| Formula | Symmetry | System | Functional | Result |
|---|---|---|---|---|
| AlIn3Au8Se12 | Cc | - | ML-r2SCAN+rVV10 | bulk modulus 34.1 GPa |
| Sr2Ti3Zn2Ga2C3O13 | C2/m | (001)-oriented surface, from the bulk band edges | ML-HSE06 | valence band maximum below the vacuum level 5.23 eV |
| O dissolved in Rh at 800 K | - | - | ML-r²SCAN | free energy of grain boundary segregation -1.13 eV |
| C2/m As2Te3(001) on Fd-3m C(110) | - | - | ML-r2SCAN+rVV10 with HSE06 band edges | hole barrier from As2Te3 into C 1.10 eV |